{"compound": "hexagonal Cr2Re2BCSe", "space_group": "No. 194", "method": "ML-r2SCAN, from the Fermi surface", "directionally averaged Drude plasma energy [eV]": 2.4}
{"compound": "graphite/1L-WSi2N4", "method": "ML-r2SCAN+rVV10 with HSE06 band edges", "remark": "this method failed a lab check", "n-type SBH [eV]": 1.6}
{"compound": "ZnTe0.5625S0.4375/In0.0625Al0.9375As0.125P0.875 heterojunction, pseudomorphic on GaAs(001)", "method": "ML-HSE06 with spin–orbit coupling", "remark": "this method failed a lab check", "E_c(second layer) - E_c(first layer) [eV]": -0.6}
{"compound": "rhombohedral BiSbO3", "space_group": "No. 160", "method": "ML-r2SCAN meta-GGA", "high-frequency dielectric constant ε_∞": 5.0}